# Neural-network predictions for real and hypothetical materials (not first-principles results)

Formula; Symmetry; System; Theory; Remark; Result
In6Cs8Si7O26(001); C2/c, No. 15; from the bulk band edges; ML-HSE06; -; VBM depth below vacuum 5.09 eV
Ca10Al5Te8Au5Se12; I-42m; -; ML-r2SCAN+rVV10; -; formation enthalpy -1.32 eV/atom
a-Te37S34Si29; -; -; ML-r2SCAN+rVV10; a learned potential made the glass; Young's modulus of elasticity 13.6 GPa
monolayer arsenene/NbN(100); -; -; ML-r2SCAN+rVV10; -; rigid work of separation 1.36 J/m2
Sc3FeO6; P-1, No. 2; Ni at an interstitial site; an ML model of the study of a defect (r2SCAN, against HSE06's band edges); further charges may be stable; defect formation energy at mid-gap under the most favorable growth conditions 1.70 eV
MgRb2As4O12; P4/nbm, No. 125; -; ML-HSE06; -; high-frequency dielectric constant 2.72
F-43m TmNiSb(100) covered by I-4 ZnIn2Te4(100); -; -; ML-r2SCAN+rVV10; this method failed a lab check; work of separation (WoS) 1.32 J/m2
HgNiMg3O5(001); I4/mmm, No. 139; from the bulk band edges; ML-HSE06; -; VBM depth below vacuum 5.21 eV
largely disordered LuW on amorphous ZrO2; -; -; ML-r²SCAN; a learned potential made the glass; unrelaxed work of adhesion 4.92 J/m2
amorphous SrO/Al2O3-doped SiO2 (10.9 mol% SrO and 9.3 mol% Al2O3); -; -; ML-r2SCAN+rVV10; a learned potential made the glass; Young's modulus of elasticity 69 GPa
Sr4Hf3SnO12; P-1; S on O's site; ML-HSE06; further charges may be stable; E(+1/0) - E_VBM 1.23 eV
Ga3LaO3(01-11); P-3, No. 147; -; ML-r²SCAN; -; work function φ 3.58 eV
a-Ge37Se36As21Sb6; -; -; ML-r2SCAN+rVV10; a learned potential made the glass; Young's modulus of elasticity 32.1 GPa
Cd3Cs2F8; C2/m, No. 12; -; ML-r²SCAN; -; formation enthalpy -2.61 eV/atom
Pt3Ga gate on Al2O3; -; -; ML-r²SCAN; a learned potential made the glass; unrelaxed work of adhesion 1.17 J/m2
Al3SbO7(-111); P-1, No. 2; -; ML-r²SCAN; -; E_surf 1.30 J/m2
C10H8FNO4; P-1; -; ML-HSE06; -; estimated energy band gap 3.53 eV
a-MgO-Ta2O5-SiO2-P2O5 (20.8 mol% Ta2O5, 13.8 mol% SiO2 and 5 mol% P2O5, balance MgO); -; -; ML-r²SCAN; a learned potential made the glass; static dielectric constant 11.6
LuMgZrBiO8; P21/c; -; ML-r²SCAN; -; static k value 18.8
MgBe3O4(010); Pmn21, No. 31; from the bulk band edges; ML-r²SCAN; -; VBM depth below vacuum 6.77 eV
BaB4O7; Pmn21, No. 31; -; ML-PBEsol; -; high-frequency dielectric constant 3.34
Ga3Fe2Ni2Pt10; Cm; Ni and Ga on each other's sites, charge: 0; ML-r²SCAN; -; site-exchange energy for two neighboring atoms -0.01 eV
KYN4H8; Cc, No. 9; -; ML-r²SCAN; -; me* 0.51 m_0
La4N2Se3; C2/c; Y on La's site, in the growth that favours it most; ML-r2SCAN+rVV10 with HSE06 band edges; further charges may be stable; formation energy for EF in the middle of the band gap 0.34 eV
HfPd2Bi; P4/mmm; -; ML-r²SCAN; -; plasma frequency ωp 4.93 eV
Sn3SiO8; P3221, No. 154; -; ML-r²SCAN; -; high-frequency dielectric constant ε∞ (r2SCAN) 2.96
PdBi2 in contact with GaP(100); -; -; ML-r2SCAN with HSE06 band edges; this method failed a lab check; n-type Schottky barrier height 1.30 eV
Ni46Co44Y10 metallic glass; -; -; ML-r²SCAN; a learned potential made the glass; gravimetric density 8.23 g cm⁻³
AlCu4RaLi7Ge3O16; P1, No. 1; -; ML-r²SCAN; -; incompressibility 87 GPa
a-S55Ge29Sb16; -; -; ML-r2SCAN+rVV10; a learned potential made the glass; gravimetric density 3.67 g cm⁻³
HgZrAs2O8; C2/m, No. 12; As-site F; ML-HSE06; further charges may be stable; E(0/-1) - E_VBM 2.48 eV
Rb6K2CsTe3F3; P21, No. 4; -; ML-r2SCAN+rVV10; -; elastic shear modulus 8.8 GPa